Estimates for ideal, clean interfaces

Compound  Functional  Interfacial work of separation [J m⁻²]
ScPt3(110) grown on SrHg(110)  ML-predicted r2SCAN+rVV10  3.39